Estimated by a model fitted to DFT

compound & method & remark & work of separation [J/m²] \\
\hline
film of W(110) (Im-3m) on RbSmS2(0001) (R-3m) & ML-r2SCAN+rVV10 & this method failed a lab check: work of separation & 0.3 \\
film of Ti5Te4(100) (I4/m) on Mo5Si3(101) (I4/mcm) & ML-r2SCAN+rVV10 & - & 1.6 \\
film of Ni3B(001) (Pnma) on TmTl(100) (Pm-3m) & ML-r2SCAN+rVV10 & - & 4 \\
film of LiAlGe(110) (F-43m) on NaI(100) (Fm-3m) & ML-r2SCAN+rVV10 & - & 0.3 \\
Fd-3m MgCu2(100) on P63/mmc Ti2InN(0001) & ML-r2SCAN+rVV10 & - & 3.4 \\
film of MgTe(10-10) (P6_3mc) on YI3(0001) (R-3) & ML-r2SCAN+rVV10 & - & 0.2 \\
film of Ti5Si3(10-11) (P6_3/mcm) on MgB2(10-10) (P6/mmm) & ML-r2SCAN+rVV10 & - & 5 \\
film of CuInSe2(101) (I-42d) on SrIn2P2(0001) (P6_3/mmc) & ML-r2SCAN+rVV10 & - & 1.3 \\
film of Mo2N(001) (I4_1/amd) on CuAlO2(11-20) (R-3m) & ML-r2SCAN+rVV10 & this method failed a lab check: work of separation & 1.8 \\
Ir(001) in contact with WO2(111) (tugarinovite structure) & ML-r2SCAN+rVV10 & this method has passed no lab check, and failed one on pairs that react & 2.5 \\
film of YH2(111) (Fm-3m) on MoS2(0001) (R3m) & ML-r2SCAN+rVV10 & this method failed a lab check: work of separation & 0.8 \\
film of TaSi2(0001) (P6_422) on LaZn5(0001) (P6/mmm) & ML-r2SCAN+rVV10 & - & 3 \\